compound  space group  case  functional  remark  result
amorphous Ta91Bi9 oxide  -  -  ML-r2SCAN with HSE06's shift  a learned potential made the glass; this method failed a lab check  predicted Tauc band gap 4.54 eV
SrZr(AlO3)2  R-3c, rhombohedral  -  ML-DFT (r2SCAN)  -  αV/3 at room temperature 4.9 10⁻⁶/K
Rb2PtC2  P-3m1, trigonal  (0001)-oriented surface, from the bulk band edges  ML-hybrid DFT (HSE06)  -  ionization potential (IP) 2.16 eV
SrWO4(101) (I41/a)/Sr2ZnN2(110) (I4/mmm) interface  -  -  ML-r2SCAN+rVV10  this method failed a lab check  work per unit area to separate the interface into two free surfaces 0.88 J/m2
monolayer PtS2 on NbC(100)  -  -  ML-r2SCAN+rVV10 with HSE06 band edges  this method failed a lab check  ΦBn 0.70 eV
ZrH2  I4/mmm, tetragonal  -  ML-PBEsol + SOC  -  electron-phonon resistivity at 300 K 16.6 μΩ·cm
amorphous Sb85La15 oxynitride with 38% N  -  -  an ML model of a learned potential  -  mass density 5.29 g/cc
amorphous Y2O3-SiO2-MgO (molar ratio 31.6:51.3:17.1)  -  -  an ML model of a learned potential  -  mass density 3.97 g/cc
Hf6NiGa2  P-62m, hexagonal  -  ML-DFT (r2SCAN)  -  K0 129 GPa
amorphous Se45Ge36Te12Sb7  -  -  an ML model of a learned potential  -  mass density 4.78 g/cc
PbZrO3  Pm-3m  (100) surface  ML-DFT (r2SCAN)  -  ionization potential (IP) 5.46 eV
AlRh3B  Pm-3m, cubic  -  ML-DFT (r2SCAN)  -  plasma energy ħω_p 3.57 eV